These calculated values have been blurred a little, so none is exact

formula, space group, system, method, remark, result
α-quartz GeO₂, -, "nickel hopping between interstitial positions, 2+ charge state, unpaired electrons: 2", approximate r²SCAN, -, Em along [0 0 1] 0.5 eV
zinc-blende CdTe, -, "nickel hopping between interstitial positions, neutral charge state", approximate HSE06, "The lowest form's or the saddle's largest moves, in the smaller cell and then in HSE06, add up to over 0.8 Å, so HSE06's value is less sure", 3D migration barrier 0.05 eV
anatase TiO₂, -, "nitrogen hopping between interstitial positions, 1- charge state", approximate HSE06, -, energy barrier for migration within the (0 0 1) plane 2.01 eV
TiSi2, Fddd, "Nb migration by the vacancy mechanism, C54, on Ti's site, paired with a vacancy of Ti", approximate r²SCAN, -, 3D migration barrier 4.45 eV
bcc Ta, -, V_Ta-mediated Zr_Ta diffusion, approximate r²SCAN, -, 3D migration barrier 0.88 eV
rhombohedral LiTaO₃, -, "V_O-mediated F_O diffusion, 3+ charge state", approximate HSE06, "The guest and the vacancy have formal charges of one sign, so they may repel, and be kept together only by the definition", 3D migration barrier 1.13 eV
zinc-blende AlAs, -, "boron hopping between interstitial positions, 1+ charge state", approximate HSE06, -, 3D migration barrier 0.07 eV
zinc-blende GaSb, -, "platinum hopping between interstitial positions, neutral charge state", approximate HSE06, -, 3D migration barrier 0.57 eV
monoclinic HfO₂, -, "nickel hopping between interstitial positions, 2+ charge state", approximate HSE06, "At the highest saddle the closed shell isn't the lowest electronic state; If the spin changes on the way, to 2 unpaired electrons, the barrier in r2SCAN could be as low as 3.27 eV; If the spin changes on the way, to 2 unpaired electrons, the barrier in HSE06 could be as low as 3.10 eV", energy barrier for migration within the (1 0 0) plane 3.94 eV
diamond-cubic Ge, -, "gold hopping between interstitial positions, 1+ charge state", approximate r²SCAN, -, 3D migration barrier 0.6 eV
ordered crystalline InGaZnO₄, -, "zirconium hopping between interstitial positions, 4+ charge state", approximate r²SCAN, "In r2SCAN a form with the displaced host atom further from the guest, or the host further rearranged, lies up to 0.9 eV below the lowest compact form", Em along [0 1 0] 1.86 eV
corundum Al₂O₃, -, "V_O-mediated F_O diffusion, 3+ charge state", approximate r²SCAN, "The guest and the vacancy have formal charges of one sign, so they may repel, and be kept together only by the definition", 3D migration barrier 1.51 eV
rock-salt MgO, -, "V_O-mediated S_O diffusion, 2+ charge state", approximate r²SCAN, -, 3D migration barrier 2.57 eV
zircon-type ZrSiO₄, -, "copper hopping between interstitial positions, 1+ charge state", approximate r²SCAN, -, Em along [0 0 1] 0.34 eV
TiN, Fm-3m, "S migration by the vacancy mechanism, rock-salt, on N's site, paired with a vacancy of N", approximate r²SCAN, -, 3D migration barrier 4.18 eV
SiC, P63mc, "Al migration by the interstitial mechanism, 4H, charge +1", approximate r²SCAN, -, energy barrier for migration within the (0 0 1) plane 1.62 eV
zinc-blende ZnSe, -, "nickel hopping between interstitial positions, neutral charge state", approximate r²SCAN, -, 3D migration barrier 0.04 eV
bixbyite In₂O₃, -, "germanium hopping between interstitial positions, 2+ charge state", approximate r²SCAN, -, 3D migration barrier 0.9 eV
wurtzite GaN, -, "V_Ga-mediated Al_Ga diffusion, 3- charge state", approximate r²SCAN, -, energy barrier for migration within the (0 0 1) plane 1.96 eV
zinc-blende ZnTe, -, "V_Te-mediated As_Te diffusion, 1+ charge state", approximate r²SCAN, -, 3D migration barrier 2.1 eV
hexagonal BN, -, "tin hopping between interstitial positions, neutral charge state, unpaired electrons: 2", approximate HSE06, -, energy barrier for migration within the (0 0 1) plane 0.1 eV
AlN, P63mc, "O migration by the vacancy mechanism, wurtzite, on N's site, paired with a vacancy of N, charge +2", approximate r²SCAN, "The guest and the vacancy have formal charges of one sign, so they may repel, and be kept together only by the definition", energy barrier for migration within the (0 0 1) plane 4.88 eV
monoclinic ZrO₂, -, "gold hopping between interstitial positions, 3+ charge state", approximate r²SCAN, -, energy barrier for migration within the (1 0 0) plane 3.37 eV
hexagonal La₂O₃, -, "zirconium hopping between interstitial positions, 2+ charge state, unpaired electrons: 2", approximate r²SCAN, -, energy barrier for migration within the (0 0 1) plane 1.82 eV